Estimated by a model fitted to DFT

orthorhombic Hf1 O2 (Pca21), O-vacancy-assisted migration of O-site Se, polar orthorhombic, neutral
functional: ML-estimated r²SCAN
migration barrier: 2.93 eV